Machine-learning estimates, not calculations

1. Co(0001) on Sr-terminated SrZrO3(010): ML-estimated r2SCAN+rVV10 (remark: this method failed a lab check: a work of adhesion's change between two substrates) work of separation 1.22 J/m²
2. film of HgIn(10-14) on LaGa2(10-12): ML-estimated r2SCAN+rVV10 work of separation 1.89 J/m²
3. Pa-3 PdAs2(111) on Pm-3m NiAl(110): ML-estimated r2SCAN+rVV10 work of separation 2.21 J/m²
4. film of Ca2SnO4(101) on Ca4P2O(001): ML-estimated r2SCAN+rVV10 work of separation 1.03 J/m²
5. film of WB(001) on YB2(10-11): ML-estimated r2SCAN+rVV10 work of separation 3.2 J/m²
6. Pbam Bi2Al4O9(010) on P63/m Si3N4(10-10): ML-estimated r2SCAN+rVV10 work of separation 2.58 J/m²
7. film of WSi2(001) on IrGe4(10-11): ML-estimated r2SCAN+rVV10 work of separation 2.79 J/m²
8. Au(111) on LaScO3(010): ML-estimated r2SCAN+rVV10 (remark: this method failed a lab check: a work of adhesion's change between two substrates) work of separation 1.14 J/m²
9. film of Pm(0001) on BaPd(111): ML-estimated r2SCAN+rVV10 work of separation 1.76 J/m²
10. film of SrPd2(100) on NbP(001): ML-estimated r2SCAN+rVV10 work of separation 2.95 J/m²
11. film of Fe(110) on BaNbO3(100): ML-estimated r2SCAN+rVV10 work of separation 2.63 J/m²
12. film of AlP(110) on SmSI(0001): ML-estimated r2SCAN+rVV10 work of separation 0.22 J/m²